Estimates for ideal, clean interfaces

Fm-3m PbSe(110) on I-42d CuAlTe2(001)
functional: estimated r2SCAN+rVV10
work of separation: 0.4 J/m²

ferroelectric orthorhombic ZrO2(210) on top of FeP2(001)
functional: estimated r2SCAN+rVV10
work of separation: 1.6 J/m²

Sc5Si3(10-10) on top of La3TaO7(001)
functional: estimated r2SCAN+rVV10
remark: this method failed a lab check: work of separation
work of separation: 2.1 J/m²

KDyS2(10-14) on top of BaSnO3(100)
functional: estimated r2SCAN+rVV10
work of separation: 1.8 J/m²

YB2(10-11) on top of InGaO3(0001)
functional: estimated r2SCAN+rVV10
remark: this method failed a lab check: work of separation
work of separation: 2.6 J/m²

NiSi(001) on top of HfTe3(001)
functional: estimated r2SCAN+rVV10
work of separation: 1 J/m²

NbRh3(110) on top of TiH2(101)
functional: estimated r2SCAN+rVV10
work of separation: 3.7 J/m²

Pt3Sn(111) deposited on Ga2O3(100) (β-gallia structure)
functional: estimated r2SCAN+rVV10
remark: this method failed a lab check: a work of adhesion's change between two substrates
work of separation: 0.7 J/m²

NiB(110) on top of SrAgP(10-10)
functional: estimated r2SCAN+rVV10
remark: this method failed a lab check: work of separation
work of separation: 1.6 J/m²

TiSi2(111) (Fddd) on top of Mo3Ge(100)
functional: estimated r2SCAN+rVV10
work of separation: 4.2 J/m²

Zr2Se(010) on top of CuInS2(101)
functional: estimated r2SCAN+rVV10
remark: this method failed a lab check: work of separation
work of separation: 2.3 J/m²

Ni(001) deposited on Ta2C(01−11) (anti-CdI2 structure)
functional: estimated r2SCAN+rVV10
remark: this method has passed no lab check, and failed one on pairs that react
work of separation: 4.5 J/m²

K2MgH4(001) on top of Rb2P3(111)
functional: estimated r2SCAN+rVV10
work of separation: 0.3 J/m²

cubic CdSe(111)A on top of Li2O(111)
functional: estimated r2SCAN+rVV10
work of separation: 0.4 J/m²

Th(110) on top of orthorhombic SrZrO3(001)
functional: estimated r2SCAN+rVV10
remark: this method failed a lab check: work of separation
work of separation: 1.6 J/m²

ilmenite-type CaSnO3(01-12) on top of RuAs2(001)
functional: estimated r2SCAN+rVV10
work of separation: 1.7 J/m²

As(0001) on top of IrGe4(10-11)
functional: estimated r2SCAN+rVV10
work of separation: 0.6 J/m²

PtGe2(101) on top of CoGa3(001)
functional: estimated r2SCAN+rVV10
work of separation: 2.6 J/m²

Ba2CaWO6(112) on top of BeTe(110)
functional: estimated r2SCAN+rVV10
work of separation: 1.2 J/m²

I41/amd ScVO4(101) on Cmc21 Si2N2O(110)
functional: estimated r2SCAN+rVV10
work of separation: 1.6 J/m²

C2/m CoGe(100) on Fm-3m RbI(100)
functional: estimated r2SCAN+rVV10
remark: this method failed a lab check: work of separation
work of separation: 0.4 J/m²

Os(0001) deposited on Ti-terminated Ti3AlC2(0001) (312 MAX structure)
functional: estimated r2SCAN+rVV10
remark: this method has passed no lab check, and failed one on pairs that react
work of separation: 5.7 J/m²

R3m GeTe(11-20) on Ama2 Sr2SnS4(100)
functional: estimated r2SCAN+rVV10
work of separation: 0.5 J/m²

P63/mmc Be(0001) on P-3m1 Li2CeP2(10-11)
functional: estimated r2SCAN+rVV10
remark: this method failed a lab check: work of separation
work of separation: 1.3 J/m²

CuZn(110) on ZnTiO3(0001) (ilmenite structure)
functional: estimated r2SCAN+rVV10
remark: this method failed a lab check: a work of adhesion's change between two substrates
work of separation: 1 J/m²

Nb3Al2C(100) on top of SiO2(001) (P4_12_12)
functional: estimated r2SCAN+rVV10
remark: this method failed a lab check: work of separation
work of separation: 2.7 J/m²

Ta2Ni(101) on top of SrF2(110)
functional: estimated r2SCAN+rVV10
remark: this method failed a lab check: work of separation
work of separation: 0.9 J/m²

Pm-3m MgAu(100) on I4/mmm Pt2Si(112)
functional: estimated r2SCAN+rVV10
work of separation: 3 J/m²

YbHg(111) on top of CaMg2As2(10-11)
functional: estimated r2SCAN+rVV10
remark: this method failed a lab check: work of separation
work of separation: 1.1 J/m²

R-3m BaTiF6(11-20) on P4/nmm LaCuOSe(102)
functional: estimated r2SCAN+rVV10
work of separation: 0.6 J/m²

Au(110) on top of HfIr3(100)
functional: estimated r2SCAN+rVV10
work of separation: 4.2 J/m²

MoN(10-10) on top of ZrS(001)
functional: estimated r2SCAN+rVV10
work of separation: 1.2 J/m²